Machine-learning estimates, not calculations

{"compound": "Ni(001)–BaO-terminated BaSnO3(001) (cubic perovskite structure) interface", "method": "surrogate r2SCAN+rVV10", "remark": "this method failed a lab check: a work of adhesion's change between two substrates", "ideal work of separation (W_sep) [J m⁻²]": 1.02}
{"compound": "orthorhombic TcP3(100) grown on trigonal La2O2Se(01-11)", "method": "surrogate r2SCAN+rVV10", "separation work [J m⁻²]": 0.91}
{"compound": "L12 ThRh3(100) grown on orthorhombic Cu3Sn(001)", "method": "surrogate r2SCAN+rVV10", "separation work [J m⁻²]": 3.56}
{"compound": "D03-ordered Fe3Al(100) grown on orthorhombic PdP2O6(010)", "method": "surrogate r2SCAN+rVV10", "remark": "this method failed a lab check: work of separation", "separation work [J m⁻²]": 1.29}